crystal & space group & system & functional & remark & result \\
\hline
ZnCdSe (56.25% Zn)–In$_{0.25}$Al$_{0.75}$As$_{0.6875}$Sb$_{0.3125}$ heterointerface, coherently strained to (001)-oriented InP & - & - & ML-HSE06+SOC & this method failed a lab check & hole barrier from the first layer into the second -0.9 eV \\
HfSn2O6 & I4/mmm & - & ML-DFT-r2SCAN & - & electronic permittivity by r2SCAN 4.2 \\
PtCa$_{2}$Si & #11 & - & ML-r2SCAN, quasi-harmonic to first order & - & mean linear thermal expansion at 300 K by r2SCAN 13 10⁻⁶/K \\
Ge$_{6}$BAs$_{3}$P$_{2}$ & #2 & - & ML-DFT-r2SCAN & - & electron effective mass 0.3 m_e \\
Pt$_{31}$SnS$_{32}$ & #44 & - & ML-DFT-r2SCAN & - & electron effective mass 1.0 m_e \\
Sr$_{4}$Ce$_{12}$Ni$_{3}$Ir$_{9}$ & #129 & - & ML-DFT-r2SCAN & - & plasma frequency 1.5 eV \\
RbPtPaSe$_{3}$ & #63 & (001) facet & ML-DFT-r2SCAN & - & surface energy 0.3 J/m2 \\
MgMn$_{4}$Si$_{8}$O$_{22}$ & #1 & - & ML-DFT-HSE06 & - & predicted band gap 2.2 eV \\
ZrCu$_{7}$Ga$_{5}$ & #44 & - & ML-DFT-r2SCAN & - & plasma frequency 4.6 eV \\
Ag$_{2}$HgSiS$_{4}$ & #121 & - & ML-DFT-r2SCAN & without LO-TO splitting & highest zone-center phonon 504 cm-1 \\
ordered In$_{0.5}$Ga$_{0.5}$Te & #62 & - & ML-r2SCAN+rVV10 & - & electron effective mass 0.3 m_e \\
AgBi$_{2}$Se$_{3}$Cl & #11 & Sr$_{Ag}$ & ML-r2SCAN+rVV10 with HSE06 band edges & further charges may be stable & transition level above valence band (+1/0) 1.1 eV \\
BeZn2CdSi2Te4O4 & P21/c & - & ML-DFT-r2SCAN & - & shear modulus 20 GPa \\
Li3VTe4 & P-43m & - & ML-r2SCAN+rVV10 & - & shear modulus 3.8 GPa \\
β-Mo$_{2}$N (001) on silicon carbide (111)B (F$\bar{4}$3m), fit 3 & - & - & ML-r2SCAN+rVV10 & this method failed a lab check & work of separation 4.0 J/m² \\
iron (110) contact to monolayer tin disulfide & - & - & ML-r2SCAN+rVV10 & - & unrelaxed work of separation 5.8 J/m² \\